Machine-learning estimates, not calculations

Within surrogate r²SCAN+rVV10, a cubic ErSb(100)/rhombohedral Sb2Te3(0001) stack (remark: this method failed a lab check: work of separation) is found to have a work of separation of 0.4 J/m². Ama2 Sr2SnS4(100) on Pn-3m Cu2O(110) was studied in surrogate r²SCAN+rVV10, where its work of separation equals 1.2 J/m². Within surrogate r²SCAN+rVV10, a tetragonal Ta2B(101)/B1 LiF(100) stack (remark: this method failed a lab check: work of separation) is found to have a work of separation of 0.9 J/m². a cubic LaH2(111)/face-centered cubic Ni(100) stack was studied in surrogate r²SCAN+rVV10, where its work of separation equals 2.8 J/m². a hexagonal Dy(10-10)/hexagonal MoS2(0001) stack was studied in surrogate r²SCAN+rVV10 (remark: this method failed a lab check: work of separation), where its work of separation equals 1.6 J/m². a hexagonal AlB2(0001)/cubic YNiBi(110) stack was studied in surrogate r²SCAN+rVV10 (remark: this method failed a lab check: work of separation), where its work of separation equals 2.2 J/m². Within surrogate r²SCAN+rVV10, a P-AuBr(001)/orthorhombic SrSi6N8(100) stack is found to have a work of separation of 0.4 J/m². Within surrogate r²SCAN+rVV10, a body-centered cubic Mo(111)/orthorhombic Y3TaO7(110) stack (remark: this method failed a lab check: work of separation) is found to have a work of separation of 1.9 J/m². a TiSi2(001) [Fddd]/rhombohedral ZnGeO3(0001) stack was studied in surrogate r²SCAN+rVV10 (remark: this method failed a lab check: work of separation), where its work of separation equals 1.5 J/m². an orthorhombic Pt2Ge3(100)/orthorhombic LaYO3(001) stack was studied in surrogate r²SCAN+rVV10 (remark: this method failed a lab check: work of separation), where its work of separation equals 1.5 J/m². Within surrogate r²SCAN+rVV10, Zn(0001)/BaSO4(100) (remark: this method failed a lab check: a work of adhesion's change between two substrates) is found to have a work of separation of 0.3 J/m². a tetragonal Ta5Ge3(110)/orthorhombic BaI2(101) stack was studied in surrogate r²SCAN+rVV10 (remark: this method failed a lab check: work of separation), where its work of separation equals 0.9 J/m². Pnnm FeAs2(101) on I4/mcm CsN3(112) was studied in surrogate r²SCAN+rVV10, where its work of separation equals 0.6 J/m². a trigonal V6C5(0001)/orthorhombic ScAlN2(100) [wurtzite (11-20)] stack was studied in surrogate r²SCAN+rVV10 (remark: this method failed a lab check: work of separation), where its work of separation equals 2.9 J/m². a cubic Fe(111)/cubic LaMg2(111) stack was studied in surrogate r²SCAN+rVV10, where its work of separation equals 2.9 J/m². Within surrogate r²SCAN+rVV10, a face-centered cubic Pd(111)/hexagonal SrPd5(10-10) stack is found to have a work of separation of 2.9 J/m².